SrMg6P2 in P4/mmm by ML-r2SCAN → interband ε2 (0.75 eV) 26.0